# Output of a DFT surrogate for known or invented materials

SnMgCaS4 [R-3c, rhombohedral], temp. 300 K / ML-r²SCAN+rVV10 / lattice thermal conductivity κ_pure of isotopically pure material: 4.4 W m⁻¹ K⁻¹
single-layer SnSe contacted by PdBi2 / ML-r²SCAN+rVV10 with HSE06 band edges (remark: this method failed a lab check) / electron barrier height: 0.60 eV
junction between Al0.5Ga0.5As0.5P0.5 and Si0.53125Ge0.46875, pseudomorphic on Si(001) / ML-HSE06 + spin-orbit coupling (remark: this method failed a lab check) / CBO (Si0.53125Ge0.46875 − Al0.5Ga0.5As0.5P0.5): -0.10 eV
Hf3Rh5 in contact with AlGaN2(10-10) / ML-r²SCAN with HSE06 band edges (remark: this method failed a lab check) / electron barrier height: 1.77 eV